ML-r2SCAN+rVV10 gives amorphous Ti15Te48Se37 (remark: a learned potential made the glass) a modulus of elasticity of 21.7 GPa.
ML-r2SCAN+rVV10 predicts that non-crystalline titanium scandium silicon oxide (Sc/(Ti+Sc+Si) = 0.25, Si/(Ti+Sc+Si) = 0.17) (remark: a learned potential made the glass) has a modulus of elasticity of 113 GPa.